All values below are estimates from a machine-learned model of what the named method would give, not calculations or measurements. Some random noise has been added.

Density functional theory with ML-r2SCAN puts the bulk-to-interface transfer energy (dopant energy at the best interface site minus that in the semiconductor) for a single Zn atom replacing Si located at the Si(110)/Nb boundary (remark: an idealized interface) at about -1.8 eV.
For an interstitial Zn atom at the interface of Y0.8Al0.2O1.5 on Si(100) (remark: an idealized interface; a learned potential made the glass), the ML-r2SCAN interface segregation energy (lowest-energy interface site minus semiconductor bulk site) is about -1.31 eV.
With exchange and correlation described by ML-r2SCAN, the segregation energy per atom (most stable interface position minus a position inside the semiconductor) for the H interstitial at the interface of V on SiGe(100) (remark: an idealized interface) is -1.5 eV.
Turning to Bi on P's site next to interstitial Na in zinc-blende GaP (F-43m), the ML-HSE06 pairing energy for neutral pair from neutral constituents (energy cost of separating the pair) amounts to 0.4 eV.
